| Crystal | Space group | Theory | Remark | Result |
|---|---|---|---|---|
| a-B0.6Hf0.4O1.46N0.16/InGaP2 gate stack | - | ML-r2SCAN with hybrid band edges | a learned potential made the glass; this method failed a lab check | electron barrier 2.7 eV |
| Pd2SnSr5 | I4/mcm | ML-r²SCAN | - | bulk modulus 31 GPa |
| Re(0001)/BeO(11−20) | - | ML-r2SCAN+rVV10 | this method failed a lab check | work of separation 0.9 J/m² |
| Si0.40625Ge0.59375/Hg0.1875Zn0.8125S0.6875Se0.125Te0.1875 interface, strained to Si0.75Ge0.25 (001) | - | ML-HSE06 with spin–orbit coupling | this method failed a lab check | electron barrier from the first layer into the second -0.2 eV |